Output of a DFT surrogate for materials that may not exist

the praseodymium vanadium silicide PrVSi3 (space group P63/mmc) was studied in ML-r²SCAN (remark: 4f moments left out), where its log moment slope with log volume equals 3.10.

CoIn8MgHfNa6 (space group Pmmm) was studied in ML-r²SCAN, where its log moment slope with log volume equals 1.52.

Within ML-r²SCAN, InMoBiO6 (space group P42nm) is found to have a log moment slope with log volume of 0.50.

ScCo3W (space group Pm-3m) was studied in ML-r²SCAN, where its log moment slope with log volume equals 1.53.

Within ML-r²SCAN, the dysprosium cobalt magnesium carbide Dy2CoMgC (space group P4/mmm) (remark: 4f moments left out) is found to have a log moment slope with log volume of 2.12.

the nickel zinc antimonide Ni9Zn2Sb (space group P4/mmm) was studied in ML-r²SCAN, where its log moment slope with log volume equals 1.26.

Within ML-r2SCAN+U, Ca2CoSbO6 (space group C2/m) is found to have a log moment slope with log volume of 0.06.

Within ML-r2SCAN+U, the vanadium iridium oxide V10Ir4O15 (space group P4/mbm) is found to have a log moment slope with log volume of 1.11.

the calcium nickel iridium oxide Ca21Ni3Ir8O47 (space group C2/m) was studied in ML-r2SCAN+U, where its log moment slope with log volume equals 0.28.

Fe6Zr4Si3Ge (space group Fmmm) was studied in ML-r²SCAN, where its log moment slope with log volume equals 1.52.

Within ML-r²SCAN, the vanadium rhodium telluride VRhTe (space group F-43m) is found to have a log moment slope with log volume of 1.44.

Within ML-r²SCAN, Rh8PdNi3Zn9Ta3 (space group P-3) is found to have a log moment slope with log volume of 3.44.

Within ML-r2SCAN+rVV10, the manganese zirconium selenide Mn3ZrSe4 (space group P1) is found to have a log moment slope with log volume of 0.27.

Within ML-r²SCAN, the Ru-Rh-Pd compound RuRhPd4 (space group P4/mmm) is found to have a log moment slope with log volume of 4.06.

Within ML-r²SCAN, the yttrium cobalt silicide YCo9Si4 (space group I4/mcm) is found to have a log moment slope with log volume of 1.10.

the La-Ir-Ru-Sn compound La2IrRu3Sn4 (space group P-4m2) was studied in ML-r²SCAN, where its log moment slope with log volume equals 3.69.

Zr6BeReAs7Rh7 (space group C2/m) was studied in ML-r²SCAN, where its log moment slope with log volume equals 4.75.

MnSb2O6F (space group P-1) was studied in ML-r2SCAN+U, where its log moment slope with log volume equals 0.18.

Within ML-r²SCAN, In2BiCrS6 (space group C2/c) is found to have a log moment slope with log volume of 0.29.

Within ML-r²SCAN, LaMn6AlSi5 (space group Amm2) is found to have a log moment slope with log volume of 1.22.

the La-Ni-Sn compound La2NiSn (space group Pnma) was studied in ML-r²SCAN, where its log moment slope with log volume equals 1.55.

Within ML-r2SCAN+U, Mn2Ni3F14 (space group I4/mcm) is found to have a log moment slope with log volume of 0.12.

Within ML-r²SCAN, SrLaCuRuO6 (space group Pc) is found to have a log moment slope with log volume of 0.11.

Within ML-r²SCAN, TiV3Ni3Pd6W2 (space group C2/m) is found to have a log moment slope with log volume of 3.84.